Throughout this document, values are a machine-learned model's estimates of what the named functional would produce, not calculations or measurements. Some random noise has been added.

Property: incremental interstitial binding energy; system: an interstitial Zn atom trapped by the vacancy-centred Al4V cluster in Si (Fd-3m) (remark: all defects neutral); ML-estimated HSE06 value: about 2.4 eV.
Modelling germanium containing a single Ta interstitial attached to a single ZnV defect with ML-estimated HSE06, one finds that the trapping energy (energy released when the neutral cluster binds one more neutral interstitial) is 3.2 eV.
The best-site segregation energy obtained with ML-estimated r2SCAN for substitutional S at the buried interface of Na-covered Si(110) (remark: an idealized interface) is about -2.7 eV.
When PdGa5 (relaxed from COD 1522867) on Si(110) with an extra Au atom between lattice sites at the interface (remark: an idealized interface) is treated with ML-estimated r2SCAN, the interface segregation energy (referenced to the dopant inside the semiconductor, negative if the best interface site attracts it) is -2.88 eV.
